| Crystal | Method | Remark | Formation energy per atom [eV atom⁻¹] |
|---|---|---|---|
| non-crystalline Si58B6N23H13 (at.%, ρ = 2.613 g/cm³) | ML-r²SCAN+rVV10 | a learned potential made the glass | -0.22 |
| amorphous Al87Ge13 oxide | ML-r²SCAN+rVV10 | a learned potential made the glass | -2.99 |
| non-crystalline Y0.68Sc0.32O0.896N0.403 | ML-r²SCAN+rVV10 | a learned potential made the glass | -3.10 |
| a-Zr71Ga13Ge6As10 | ML-r²SCAN+rVV10 | a learned potential made the glass | -0.50 |
| a-Fe57W18Ni15B10 | ML-DFT (r2SCAN) | a learned potential made the glass | 0.17 |
| non-crystalline 44Al2O3·50.7SiO2·5.2Na2O | ML-r²SCAN+rVV10 | a learned potential made the glass | -3.07 |
| amorphous Si71P20B9 oxide | ML-r²SCAN+rVV10 | a learned potential made the glass | -2.77 |
| a-Ca54Ta32La14 | ML-DFT (r2SCAN) | a learned potential made the glass | 0.27 |